Approximate values from a learned model for possibly hypothetical materials (not simulated directly):

- PtCoO2 on CdZnTe2(001): ML-DFT (r2SCAN) interface energy -1.42 J/m²